- CoS₆TiW₂ [P6₃/mcm]: ML-r2SCAN meta-GGA plasma frequency 1.3 eV
- CsIr₄Si₄Th [P4/mmm]: ML-r2SCAN+rVV10 plasma frequency 3.3 eV
- As₄CdGeHgSn [I-4]: ML-r2SCAN+rVV10 plasma frequency 0.7 eV
- BGeNb₂ [P6₃/mmc]: ML-r2SCAN meta-GGA plasma frequency 4.6 eV
- Pt₅SiY₂ [I4mm]: ML-r2SCAN meta-GGA plasma frequency 3.2 eV
- Ga₆ScY₂ [P6/mmm]: ML-r2SCAN meta-GGA plasma frequency 4.5 eV
- Sr2Cr2SiSnGe6 [P4/mmm]: ML-r2SCAN meta-GGA plasma frequency 3.6 eV
- Si₄Ti₃U₂ [P2₁/c]: ML-r2SCAN meta-GGA plasma frequency 1.6 eV